# Values estimated by a neural network (not first-principles results)

| formula | space group | case | theory | remark | (0/-) defect level above the top of the valence band [eV] |
|---|---|---|---|---|---|
| Au$_{2}$O(TeO$_{3}$)$_{2}$ | #32 | interstitial H | ML-DFT-HSE06 | further charges may be stable | 2.44 |